Properties predicted by machine learning for possibly hypothetical materials (not simulated directly).

We ran ML-r2SCAN+rVV10 on monoclinic Ca2Ag2US6 in C2/m and found that its electron effective mass is 18.6 m_e.

We ran ML-r2SCAN and r2SCAN+rVV10 on orthorhombic AuAsS in Pca21 and found that its electronic permittivity is 14.8.

When mercury in nickel at 550 K is calculated with ML-DFT-r2SCAN, the free energy of segregation to grain boundaries is -0.81 eV.

We ran ML-r2SCAN+rVV10 on monoclinic AlAsS3 in C2/m and found that its estimated band gap is 1.53 eV.

We ran ML-DFT-r2SCAN on Ga2AlB3 in P-3 and found that its bulk modulus is 112 GPa.

We ran ML-r2SCAN+rVV10 on I41/amd WB(001) on R-3 CrCl3(0001) (remark: this method failed a lab check) and found that its work of separation is 0.45 J/m².

We ran ML-DFT-HSE06 on the (0001) facet of trigonal CdSiTeO6 in P312 (from the bulk band edges) and found that its ionization potential is 7.34 eV.

When GaAs0.5625Sb0.4375/Al0.25Ga0.75As0.5Sb0.5 on InP(001) is calculated with ML-HSE06 + SOC (remark: this method failed a lab check), the hole barrier from the first layer into the second is 0.10 eV.

We ran ML-DFT-r2SCAN on tetragonal Ga4HgO2F8 in P4/nmm and found that its hole mass is 2.35 m_e.

When the (24-1) facet of monoclinic Al2Hf2O7 in C2/c is calculated with ML-RPBE, the adsorption energy of OH by RPBE is 1.12 eV.

When YRh2 on a ZnS(001) substrate is calculated with ML-r2SCAN with HSE06 band edges (remark: this method failed a lab check), the electron barrier is 0.82 eV.

When monoclinic AgAs2O6 in C2/c is calculated with ML-DFT-r2SCAN (remark: without LO-TO splitting), the highest zone-center phonon is 907 cm-1.

We ran ML-DFT-HSE06 on the (31-2) facet of monoclinic aluminum orthoniobate in C2/m (from the bulk band edges) and found that its ionization potential is 8.54 eV.

We ran ML-r2SCAN+U on monoclinic SrCo4O10 in Cm and found that its electron effective mass is 10.8 m_e.

When orthorhombic monocalcium dialuminate in Pmn21 (T/K = 300) is calculated with ML-DFT-r2SCAN, the isotopically pure lattice thermal conductivity is 3.12 W/(m K).

When monoclinic V6SnSb in C2/c is calculated with ML-PBEsol + SOC, the resistivity at 300 K is 189 μΩ cm.